Estimated by a model fitted to DFT

Calculations on Fm-3m Ac(111) on Fm-3m La(111) with ML-r2SCAN+rVV10 yield a work of separation of 1.59 J/m^2.
With ML-r2SCAN+rVV10, we obtain for RuAl(110) on Pt-ended PtCoO2(0001) (delafossite structure) (remark: this method has passed no lab check, and failed one on pairs that react) a work of separation of 5.67 J/m^2.
With ML-r2SCAN+rVV10, we obtain for Pmmn Ag3Sn(100)/Cmce Ga(111) a work of separation of 1.49 J/m^2.
With ML-r2SCAN+rVV10, we obtain for Pnma Sb2Se3(100)/I-42m Cu2HgGeS4(001) a work of separation of 0.33 J/m^2.
With ML-r2SCAN+rVV10, we obtain for Im-3m Ir3Ge7(110)/P42/mnm MoO2(101) a work of separation of 1.61 J/m^2.
Calculations on Pm-3m HfIr3(110)/P6/mmm SrAg5(10-10) with ML-r2SCAN+rVV10 yield a work of separation of 2.9 J/m^2.
With ML-r2SCAN+rVV10, we obtain for P63/mmc Zn(0001)/Fd-3m Ge(110) (remark: this method failed a lab check: work of separation) a work of separation of 1.25 J/m^2.
Calculations on Imm2 Cu2SnTe3(010)/R-3m Ca2PI(0001) with ML-r2SCAN+rVV10 (remark: this method failed a lab check: work of separation) yield a work of separation of 0.17 J/m^2.
With ML-r2SCAN+rVV10, we obtain for P63/mmc Zr(10-11)/P63/mmc Os(0001) a work of separation of 5.15 J/m^2.
Calculations on P21/m TaS3(10-1)/P21/c PrCuS2(001) with ML-r2SCAN+rVV10 (remark: this method failed a lab check: work of separation) yield a work of separation of 0.35 J/m^2.
With ML-r2SCAN+rVV10, we obtain for the CrB-type YSi(010)/TiAl(101) interface (remark: this method has passed no lab check, and failed one on pairs that react) a work of separation of 2.04 J/m^2.
With ML-r2SCAN+rVV10, we obtain for P42/mnm IrO2(110)/Fm-3m NaI(100) (remark: this method failed a lab check: work of separation) a work of separation of 0.85 J/m^2.
With ML-r2SCAN+rVV10, we obtain for Sr(001) on WSi-ended W5Si3(110) (W5Si3 structure) (remark: this method has passed no lab check, and failed one on pairs that react) a work of separation of 1.94 J/m^2.
Calculations on I41/amd CaCrO4(101)/P63/mmc CaIn2P2(0001) with ML-r2SCAN+rVV10 yield a work of separation of 0.86 J/m^2.
With ML-r2SCAN+rVV10, we obtain for Fm-3m TaN(100)/P63/mmc Nb2AlC(0001) a work of separation of 3.88 J/m^2.
With ML-r2SCAN+rVV10, we obtain for the zircon-type YPO4(100)/Li(110) interface (remark: this method failed a lab check: a work of adhesion's change between two substrates) a work of separation of 1.07 J/m^2.